Within ML-r²SCAN, La6CuIn2 (P-62m) is found to have a sunlight absorbed by an opaque piece of 36.5 %.

Within ML-r²SCAN, Al6In21Cu6W (Pmm2) is found to have a sunlight absorbed by an opaque piece of 21.7 %.

La2UV26Ni13 (I4/mcm) was studied in ML-r²SCAN, where its sunlight absorbed by an opaque piece equals 35.3 %.

Within ML-r²SCAN, PdZn4 (P-421c) is found to have a sunlight absorbed by an opaque piece of 30.4 %.

ZrSe2S (Cmcm) was studied in ML-r2SCAN+rVV10, where its sunlight absorbed by an opaque piece equals 57.5 %.

NiCo3Pd2Se8 (R3m) was studied in ML-r²SCAN, where its sunlight absorbed by an opaque piece equals 46.9 %.

Sr2NiCuP2 (P-6m2) was studied in ML-r²SCAN, where its sunlight absorbed by an opaque piece equals 59.0 %.

Zr3Mo3Ir5W6Au18 (R-3m) was studied in ML-r²SCAN, where its sunlight absorbed by an opaque piece equals 37.7 %.

Within ML-r²SCAN, V4AlSn (P4/mmm) is found to have a sunlight absorbed by an opaque piece of 47.4 %.

Within ML-r²SCAN, Sr2Hf4Si2Ge3C2 (P-6m2) is found to have a sunlight absorbed by an opaque piece of 50.8 %.

Sc8RhCu3 (P4/mmm) was studied in ML-r²SCAN, where its sunlight absorbed by an opaque piece equals 44.1 %.

Mn3IrS6 (R-3) was studied in ML-r²SCAN, where its sunlight absorbed by an opaque piece equals 58.2 %.

ZrReSi (P-62m) was studied in ML-r²SCAN, where its sunlight absorbed by an opaque piece equals 49.2 %.

Within ML-r²SCAN, CrGeO4 (Cmmm) is found to have a sunlight absorbed by an opaque piece of 79.9 %.

Nb10Al3Zn2Mo10 (I4mm) was studied in ML-r²SCAN, where its sunlight absorbed by an opaque piece equals 37.4 %.

Within ML-r2SCAN+rVV10, HgIn2Bi2 (P4/mbm) is found to have a sunlight absorbed by an opaque piece of 22.7 %.

Within ML-r²SCAN, Fe3Te2PdAu2 (P4/mmm) is found to have a sunlight absorbed by an opaque piece of 45.4 %.

Within ML-r²SCAN, PaPtGa (F-43m) is found to have a sunlight absorbed by an opaque piece of 46.1 %.

B8Ir3AuSb4 (R-3m) was studied in ML-r2SCAN+rVV10, where its sunlight absorbed by an opaque piece equals 51.3 %.

Within ML-r²SCAN, N2TiPb (I-4m2) is found to have a sunlight absorbed by an opaque piece of 60.3 %.

Within ML-r²SCAN, Ba2PtCu (Amm2) is found to have a sunlight absorbed by an opaque piece of 53.5 %.

Within ML-r²SCAN, CaNiPt (Imma) is found to have a sunlight absorbed by an opaque piece of 38.3 %.

Within ML-r²SCAN, Ba2ZnGa3 (Fmmm) is found to have a sunlight absorbed by an opaque piece of 47.9 %.

La3AlCrGe2Au2 (P31m) was studied in ML-r²SCAN, where its sunlight absorbed by an opaque piece equals 49.3 %.